These calculated values have been blurred a little, so none is exact

monoclinic ZrO2, Al_Zr-Ta_Zr complex by approximate HSE06 → complex binding energy for total charge 0 0.38 eV
silicon, Cl atom at an interstitial site beside a Sn atom occupying a Si site by approximate HSE06 (remark: Sn_Si–Cl_i(+1) is lower with its parts further apart) → binding energy for E_F pinned at the valence band's top -0.24 eV
monoclinic HfO2 [P21/c], Ta substituting for Hf immediately neighbouring N substituting for O by approximate HSE06 → binding energy (positive if they attract) (between neutral defects) 3.27 eV
4H-SiC, O on C's site next to interstitial O by approximate HSE06 → binding energy of the +2 complex 1.03 eV